Approximate values from a learned model for real and hypothetical materials (not calculations):

rhombohedral CdCl2 (R-3m, No. 166)
functional: ML-r2SCAN+rVV10
formation energy: -1.43 eV per atom

orthorhombic ScGaO2Br2 (Pmm2, No. 25)
functional: ML-HSE06
predicted band gap: 4.07 eV